| crystal | space group | system | method | remark | result |
|---|---|---|---|---|---|
| Ti3SiO8 | C222 | Mn on Si's site | an ML model of the study of a defect (r2SCAN, against HSE06's band edges) | further charges may be stable | E_form (mid-gap Fermi level, growth conditions favoring the defect) 0.13 eV |
| La0.8Mg0.2O1.4 gate dielectric on Ga2AsP | - | - | ML-r2SCAN with hybrid band edges | a learned potential made the glass; this method failed a lab check | electron barrier height 1.55 eV |
| Zn0.4375Cd0.5625Se/Zn0.25Cd0.3125Mg0.4375S0.5Se0.5 heterostructure (substrate: InP(001)) | - | - | ML-HSE06 with spin–orbit coupling | this method failed a lab check | valence band lineup (Zn0.4375Cd0.5625Se measured from Zn0.25Cd0.3125Mg0.4375S0.5Se0.5) 0.53 eV |
| RbErS2(10-14)/indium oxide (110) heterojunction | - | - | ML-r2SCAN+rVV10 with HSE06 band edges | 4f levels left out | valence band lineup (RbErS2 measured from In2O3) 1.66 eV |
| Al4Si3Ge9N20 | R-3 | - | ML-r2SCAN | - | electron effective mass m* 0.35 mₑ |
| hexagonal zirconium gallium oxide (Zr5Ga3O) | P63/mcm | (11-22) facet | ML-r2SCAN | - | E_vac − EF 3.70 eV |
| R-3m LiRhO2(10-14) on Fm-3m Mg2Si(110) | - | - | ML-r2SCAN+rVV10 with HSE06 band edges | - | valence band lineup (LiRhO2 measured from Mg2Si) -1.40 eV |
| monoclinic Cs2Cu2MgCl3Br3 | P21/m | (100) facet | ML-r2SCAN+rVV10 | - | surface energy γ 0.24 J/m2 |